Approximate values from a learned model for possibly hypothetical materials

[ML-r2SCAN meta-GGA] Fe76B19Sc5 metallic glass (remark: a learned potential made the glass; the modulus is about 15% above a fully relaxed glass's): Young's modulus E = 158 GPa
[ML-r2SCAN meta-GGA] monoclinic cesium sodium titanium oxide (CsNaTiO3) (C2/c), (101)-oriented surface, from the bulk band edges: valence band maximum below the vacuum level = 5.03 eV
[ML-r2SCAN meta-GGA] KNb3O8 (C2/c): predicted electronic band gap = 3.37 eV
[ML-r²SCAN+rVV10] orthorhombic Al4GeAs2Se (Pnma), neutral Se vacancy, Se-rich conditions: formation enthalpy = 4.21 eV
[ML-r²SCAN+rVV10] orthorhombic barium strontium magnesium selenide (BaSrMgSe3) (Pnma), (101)-oriented surface: surface formation energy = 0.64 J/m^2
[ML-DD-RSH-CAM] monoclinic potassium tetrathionate (KS2O3) (Cc), H at an interstitial site (remark: further charges may be stable): transition level ε(0/-) measured from the VBM = 4.27 eV
[ML-r²SCAN+U] triclinic LiAlGe3VO8 (P1): formation enthalpy = -2.15 eV atom⁻¹
[ML-RPBE] orthorhombic ScRu2GeB(112) slab (Cmcm): RPBE-calculated nitrogen adsorption energy ΔE_N* = -0.74 eV